{"compound": "HoTl(111)/CaAgAs(10-10) stack", "method": "ML-r2SCAN+rVV10 with HSE06 band edges", "remark": "this method failed a lab check; 4f levels left out", "electron barrier [eV]": 0.00}
{"compound": "CuS(0001)/SrCaGe(100) stack", "method": "ML-r2SCAN+rVV10 with HSE06 band edges", "remark": "this method failed a lab check", "electron barrier [eV]": 0.63}
{"compound": "Er(10-10)/Bi2Se3(0001) stack", "method": "ML-r2SCAN+rVV10 with HSE06 band edges", "remark": "this method failed a lab check; 4f levels left out", "electron barrier [eV]": -0.49}
{"compound": "Sc2C(0001)/ZnTiO3(0001) stack", "method": "ML-r2SCAN+rVV10 with HSE06 band edges", "remark": "this method failed a lab check", "electron barrier [eV]": 0.44}